Machine-learning estimates, not calculations

4H-SiC [P63mc], interstitial Li next to interstitial Na by ML-HSE06 -> binding energy (positive if they attract) (Fermi level at the conduction band's bottom) 1.08 eV
zinc blende GeSi, Y at the Si position neighboring Al at the Si position (Y$_{Si}$–Al$_{Si}$), alloy in an ordered configuration by ML-estimated HSE06 -> binding energy (positive if they attract) (Fermi level at the valence band's top) 0.33 eV
cubic boron nitride, Be interstitial neighboring Li at the B position (Be$_{i}$–Li$_{B}$) by estimated HSE06 -> binding energy (positive if they attract) (Li_B(-2) + Be_i(+2) → Li_B–Be_i(0)) 4.45 eV
Si (silicon), Pd on a lattice site neighboring B on a lattice site (Pd$_{Si}$–B$_{Si}$) by ML-HSE06 -> binding energy (positive if they attract) (B_Si(-1) + Pd_Si(+1) → B_Si–Pd_Si(0)) 0.45 eV
α-quartz silica [P3$_{2}$21, no. 154], Si monovacancy neighboring Te at the O position (V$_{Si}$–Te$_{O}$) by ML-HSE06 -> binding energy (positive if they attract) (Te_O(0) + v_Si(0) → Te_O–v_Si(0)) 8.18 eV
ZnO (zinc oxide), Na interstitial neighboring a F interstitial (Na$_{i}$–F$_{i}$) by ML-HSE06 -> binding energy (positive if they attract) (Fermi level at the valence band's top) 0.08 eV
monoclinic gallium oxide, C interstitial neighboring Li at the Ga position (C$_{i}$–Li$_{Ga}$) by estimated HSE06 -> binding energy (positive if they attract) (Li_Ga(-2) + C_i(+1) → Li_Ga–C_i(-1)) 1.6 eV
bixbyite indium oxide [Ia-3, no. 206], Nb at the In position neighboring Al at the In position (Nb$_{In}$–Al$_{In}$) by ML-predicted HSE06 -> binding energy (positive if they attract) (between neutral defects) 0.11 eV
GaN (gallium nitride), Li interstitial neighboring P at the Ga position (Li$_{i}$–P$_{Ga}$) by ML-estimated HSE06 -> binding energy (positive if they attract) (Fermi level at the valence band's top) -0.9 eV
theta-alumina [C2/m, no. 12], Li at the Al position neighboring Cl at the O position (Li$_{Al}$–Cl$_{O}$) by estimated HSE06 -> binding energy (positive if they attract) (between neutral defects) 7.05 eV
Si$_{2}$N$_{2}$O (disilicon dinitride oxide) [Cmc2$_{1}$, no. 36], Mn interstitial neighboring Ga at the Si position (Mn$_{i}$–Ga$_{Si}$) by estimated HSE06 -> binding energy (positive if they attract) (Fermi level at mid-gap) 1.2 eV
α-beryllium oxide, Li interstitial neighboring a C interstitial (Li$_{i}$–C$_{i}$) by ML-HSE06 -> binding energy (positive if they attract) (C_i(-2) + Li_i(+1) → C_i–Li_i(-1)) 2.74 eV
InGaZnO$_{4}$ (IGZO) [P2/m, no. 10], In monovacancy neighboring Ge at the Ga position (V$_{In}$–Ge$_{Ga}$), alloy in an ordered configuration by ML-predicted HSE06 -> binding energy (positive if they attract) (between neutral defects) 1.83 eV
rutile germanium dioxide, Ca at the Ge position neighboring B at the Ge position (Ca$_{Ge}$–B$_{Ge}$) by ML-HSE06 -> binding energy (positive if they attract) (B_Ge(0) + Ca_Ge(+1) → B_Ge–Ca_Ge(+1)) 1.71 eV
AlN (aluminum nitride), Sc at the Al position neighboring As at the Al position (Sc$_{Al}$–As$_{Al}$) by ML-HSE06 -> binding energy (positive if they attract) (As_Al(+1) + Sc_Al(0) → As_Al–Sc_Al(+1)) 0.21 eV
zinc blende ZnS, Re at the Zn position neighboring C at the Zn position (Re$_{Zn}$–C$_{Zn}$) by ML-predicted HSE06 -> binding energy (positive if they attract) (C_Zn(-1) + Re_Zn(0) → C_Zn–Re_Zn(-1)) 1.3 eV
rutile tin dioxide, Co interstitial neighboring Cd at the Sn position (Co$_{i}$–Cd$_{Sn}$) by ML-HSE06 -> binding energy (positive if they attract) (Cd_Sn(-1) + Co_i(+2) → Cd_Sn–Co_i(+1)) 2.67 eV
Ge (germanium), Li interstitial neighboring a Cu interstitial (Li$_{i}$–Cu$_{i}$) by ML-estimated HSE06 -> binding energy (positive if they attract) (Fermi level at mid-gap) -0.13 eV
ZnSe (zinc selenide), Re at the Zn position neighboring Re at the Zn position (Re$_{Zn}$–Re$_{Zn}$) by ML-estimated HSE06 -> binding energy (positive if they attract) (between neutral defects) 0.69 eV
HfZrO4 [Pc], Sb on Hf's site next to Sr on Hf's site, an ordered alloy by ML-estimated HSE06 -> binding energy (positive if they attract) (Sb_Hf(+1) + Sr_Hf(+1) → Sb_Hf–Sr_Hf(+2)) 0.15 eV
rutile TiO2 [P42/mnm], Se on O's site next to W on Ti's site by estimated HSE06 -> binding energy (positive if they attract) (Se_O(+2) + W_Ti(+2) → Se_O–W_Ti(+4)) -0.09 eV
2H-molybdenum disulfide [P6$_{3}$/mmc, no. 194], Ta at the Mo position neighboring Ta at the Mo position (Ta$_{Mo}$–Ta$_{Mo}$) by estimated HSE06 -> binding energy (positive if they attract) (between neutral defects) -0.18 eV
Cu$_{2}$O (cuprous oxide) [Pn-3m, no. 224], Zr at the Cu position neighboring Si at the O position (Zr$_{Cu}$–Si$_{O}$) by estimated HSE06 -> binding energy (positive if they attract) (Si_O(0) + Zr_Cu(+1) → Si_O–Zr_Cu(+1)) 0.31 eV
ZnTe [F-43m], Be on Zn's site next to C on Zn's site by ML-estimated HSE06 -> binding energy (positive if they attract) (Be_Zn(0) + C_Zn(+2) → Be_Zn–C_Zn(+2)) 0.1 eV
CuAu-type As$_{2}$GaIn, Y at the Ga position neighboring Be at the Ga position (Y$_{Ga}$–Be$_{Ga}$), alloy in an ordered configuration by ML-HSE06 -> binding energy (positive if they attract) (Fermi level at the valence band's top) 0.12 eV
MgO (magnesium oxide), Sc at the Mg position neighboring Nb at the Mg position (Sc$_{Mg}$–Nb$_{Mg}$) by ML-predicted HSE06 -> binding energy (positive if they attract) (Fermi level at mid-gap) -0.73 eV
GaSb (gallium antimonide), F interstitial neighboring Si at the Ga position (F$_{i}$–Si$_{Ga}$) by ML-estimated HSE06 -> binding energy (positive if they attract) (between neutral defects) 1.16 eV
cubic diamond (carbon), P on a lattice site neighboring In on a lattice site (P$_{C}$–In$_{C}$) by ML-estimated HSE06 -> binding energy (positive if they attract) (In_C(-1) + P_C(0) + e⁻ → In_C–P_C(-2)) -0.97 eV
monoclinic zirconia [P2$_{1}$/c, no. 14], O interstitial neighboring La at the Zr position (O$_{i}$–La$_{Zr}$) by ML-HSE06 -> binding energy (positive if they attract) (La_Zr(0) + O_i(+2) → La_Zr–O_i(+2)) 0.95 eV
monoclinic HfO2 [P21/c], F on O's site next to interstitial Li by ML-HSE06 -> binding energy (positive if they attract) (Fermi level at the host's own trapped hole's level) -0.19 eV
zinc-blende GaP [F-43m], N on P's site next to interstitial F by ML-HSE06 -> binding energy (positive if they attract) (between neutral defects) 0.47 eV
tetragonal tin monoxide, Y at the Sn position neighboring As at the O position (Y$_{Sn}$–As$_{O}$) by ML-HSE06 -> binding energy (positive if they attract) (As_O(-1) + Y_Sn(+1) → As_O–Y_Sn(0)) 0.34 eV